compound	symmetry	method	C33 [GPa]
orthorhombic Al4 Ba2 Ir1 Pt1	Amm2, no. 38	ML-DFT-r2SCAN	81
rhombohedral Cd7 Hf2 Mn1 Ni7	R3m, no. 160	ML-DFT-r2SCAN	185
trigonal Ga1 Ge1 Mo1	P3212, no. 153	ML-DFT-r2SCAN	380
orthorhombic Cd2 Mg1 Pd1	Cmcm, no. 63	ML-DFT-r2SCAN	107
orthorhombic B2 Ni3 Pd1	Pnma, no. 62	ML-DFT-r2SCAN	347
RuTi9In2	P4/mmm	ML-DFT-r2SCAN	162
Zr2MoN	P4/mmm	ML-DFT-r2SCAN	359
tetragonal Nb1 Pd3 Zn2	P4/mmm, no. 123	ML-DFT-r2SCAN	222
Y3InFe2	P4/mmm	ML-DFT-r2SCAN	95
tetragonal Al5 Co4 Ge1	P4/mmm, no. 123	ML-DFT-r2SCAN	218
trigonal Cd1 Hg1 Te2	P3m1, no. 156	ML-r2SCAN+rVV10	72
tetragonal Al5 Sc1 Ti4	P4/mmm, no. 123	ML-DFT-r2SCAN	162
monoclinic Ga12 K2 Ni2 O21	C2/c, no. 15	ML-r2SCAN+U	238
In6As2P3S	C2/m	ML-DFT-r2SCAN	115
tetragonal Ba6 Ge12 Mg1 Pd2 Zn9	P-4m2, no. 115	ML-DFT-r2SCAN	101
tetragonal Ca2 Ir1 Nb1 Ru1	I-4m2, no. 119	ML-DFT-r2SCAN	104
tetragonal Mg4 Ti1	I4/m, no. 87	ML-DFT-r2SCAN	73
ZrV5Ta2	I4/mmm	ML-DFT-r2SCAN	205
tetragonal Ga1 Sb2 Te4 Tl1	I-42m, no. 121	ML-r2SCAN+rVV10	46
CaZn2(O2)(MgO4)2	C2/c	ML-DFT-r2SCAN	138
tetragonal Co4 Ga2 Pd1 Zn1	P4/mmm, no. 123	ML-DFT-r2SCAN	208
monoclinic As1 Bi2 Ca6 P1	P21/c, no. 14	ML-r2SCAN+rVV10	60
triclinic Al1 Na6 P3	P-1, no. 2	ML-DFT-r2SCAN	57
monoclinic Ca1 O8 Ti4	C2/m, no. 12	ML-r2SCAN+U	114
tetragonal Bi1 Li1 O1 S1	P4/nmm, no. 129	ML-DFT-r2SCAN	97
tetragonal Au1 C1 Ti2 Zr1	P4/mmm, no. 123	ML-DFT-r2SCAN	365
RhTl	Pnma	ML-DFT-r2SCAN	152
Nb2NScSe	I-4	ML-r2SCAN+rVV10	264
monoclinic Cu1 Ni1 Pd4	C2/m, no. 12	ML-DFT-r2SCAN	253
hexagonal Ca5 Cl2 O9 Ta2	P63/mmc, no. 194	ML-DFT-r2SCAN	115
tetragonal Mg4 Sb1	I4/m, no. 87	ML-DFT-r2SCAN	71
LaNiIn5	P4/mmm	ML-DFT-r2SCAN	112